Approximate values: calculated results with some random noise added.

If approximate r²SCAN+rVV10 with HSE06 band edges is used for t-HfO2 (101) on top of rhombohedral RbNdS2 (0001) (remark: 4f levels left out), the resulting valence band offset ΔEv (positive if lower in the substrate) is about -5.93 eV.
With approximate r²SCAN+rVV10 with HSE06 band edges, the valence band offset ΔEv (positive if lower in the substrate) for tetragonal CuAlSe2 (110) on top of rhombohedral InSe (0001) is -0.62 eV.
[approximate r²SCAN+rVV10 with HSE06 band edges] The valence band offset ΔEv (positive if lower in the substrate) for tetragonal InGaAs2 (112) [zincblende (110)] on top of trigonal CaMg2N2 (10-11) is about 0.5 eV.
Modelling monoclinic Ga2Se3 (010) on top of cubic GaN (110) with approximate r²SCAN+rVV10 with HSE06 band edges, one finds that the valence band offset ΔEv (positive if lower in the substrate) is about 0.44 eV.
Approximate r²SCAN+rVV10 with HSE06 band edges valence band offset ΔEv (positive if lower in the substrate) for orthorhombic RbO (011) on top of cubic Mg2Ge (110): about 0.0 eV.
The approximate r²SCAN+rVV10 with HSE06 band edges number for the valence band offset ΔEv (positive if lower in the substrate) of Pnma Tl2BeF4(011) on Pnma CuSbS2(001) is -1.3 eV.
The approximate r²SCAN+rVV10 with HSE06 band edges result for the valence band offset ΔEv (positive if lower in the substrate) of cubic GaN (110) on top of trigonal Si3N4 (10-10) is 0.97 eV.
Entry for orthorhombic YF3 (010) on top of chalcopyrite-type ZnSnSb2 (110): approximate r²SCAN+rVV10 with HSE06 band edges valence band offset ΔEv (positive if lower in the substrate) = about -6.68 eV.
If approximate r²SCAN+rVV10 with HSE06 band edges is used for I4/mmm Ba2SnO4(001) on F-43m BAs(100), the resulting valence band offset ΔEv (positive if lower in the substrate) is about -3.93 eV.
This section concerns orthorhombic SnS (100) on top of orthorhombic ScAlN2 (100) [wurtzite (11-20)], whose valence band offset ΔEv (positive if lower in the substrate) in approximate r²SCAN+rVV10 with HSE06 band edges is about 1.42 eV.
Here the valence band offset ΔEv (positive if lower in the substrate) for I4122 CdAs2(110) on Cmcm InBr(010) is given by approximate r²SCAN+rVV10 with HSE06 band edges as -0.04 eV.
With the approximate r²SCAN+rVV10 with HSE06 band edges functional, the valence band offset ΔEv (positive if lower in the substrate) for tetragonal Ga2AsP (001) [zincblende (100)] on top of TiO2 (112) [I41/amd] works out to about 3.65 eV.
The approximate r²SCAN+rVV10 with HSE06 band edges result for the valence band offset ΔEv (positive if lower in the substrate) of R-3m Sr3P2O8(0001) on C2/c Y2MoO6(110) is -0.4 eV.
The approximate r²SCAN+rVV10 with HSE06 band edges result for the valence band offset ΔEv (positive if lower in the substrate) of F-43m CdSe(110) on I41/amd ScVO4(100) is 2.5 eV.
If approximate r²SCAN+rVV10 with HSE06 band edges is used for hexagonal K3Bi (0001) on top of cubic SnTe (100), the resulting valence band offset ΔEv (positive if lower in the substrate) is -0.51 eV.
The approximate r²SCAN+rVV10 with HSE06 band edges result for the valence band offset ΔEv (positive if lower in the substrate) of trigonal CaO2H2 (0001) on top of cubic NaF (100) is about 1.7 eV.
The approximate r²SCAN+rVV10 with HSE06 band edges valence band offset ΔEv (positive if lower in the substrate) for cubic LaAlO3 (110) on top of orthorhombic CaSnO3 (010) is -0.4 eV.
